ZrNi2Ga on O-terminated diamond(001) by ML-r2SCAN with HSE06 band edges (remark: this method failed a lab check) -> n-type barrier height 3.3 eV
Sc3FeC4 on GaAs(001) by ML-r2SCAN with HSE06 band edges (remark: this method failed a lab check) -> n-type barrier height 0.4 eV